- SrCaMnF6 (strontium calcium manganese fluoride) (P312): ML-r2SCAN+U energy of formation -3.74 eV per atom